Surrogate-model predictions

{"compound": "Fm-3m VH2(111) on Pnma Ru2Si(001)", "method": "ML-r2SCAN+rVV10", "interface separation energy [J/m²]": 3.05}
{"compound": "tetragonal LaOBr(001)/orthorhombic Sb2Se3(100)", "method": "ML-r2SCAN+rVV10", "interface separation energy [J/m²]": 0.16}
{"compound": "cubic Laves phase ScNi2(110)/cubic NiAl(110)", "method": "ML-r2SCAN+rVV10", "interface separation energy [J/m²]": 3.76}
{"compound": "double perovskite Ca3WO6(001)/cubic KNiF3(100)", "method": "ML-r2SCAN+rVV10", "interface separation energy [J/m²]": 2.08}
{"compound": "rhombohedral MgB9N(0001)/orthorhombic PbBr2(001)", "method": "ML-r2SCAN+rVV10", "interface separation energy [J/m²]": 0.53}
{"compound": "Pnma NiGe(101) on P63/mmc Ru2B3(10-10)", "method": "ML-r2SCAN+rVV10", "interface separation energy [J/m²]": 3.52}
{"compound": "Cmcm Zr3AlN(021) on Pnma TiB(001)", "method": "ML-r2SCAN+rVV10", "interface separation energy [J/m²]": 4.51}
{"compound": "hexagonal BaAg5(10-10)/fcc Au(100)", "method": "ML-r2SCAN+rVV10", "interface separation energy [J/m²]": 2.23}
{"compound": "cubic RuAl(100)/tetragonal BaO2(110)", "method": "ML-r2SCAN+rVV10", "remark": "this method failed a lab check: work of separation", "interface separation energy [J/m²]": 2.18}
{"compound": "hexagonal NiSb(10-11)/monoclinic Pd7Se2(001)", "method": "ML-r2SCAN+rVV10", "interface separation energy [J/m²]": 2.59}
{"compound": "P-3m1 ZrTe2(0001) on Pm-3m NbRh3(111)", "method": "ML-r2SCAN+rVV10", "interface separation energy [J/m²]": 1.63}
{"compound": "fcc Au(100)/cubic K2Pt(111)", "method": "ML-r2SCAN+rVV10", "remark": "this method failed a lab check: work of separation", "interface separation energy [J/m²]": 1.07}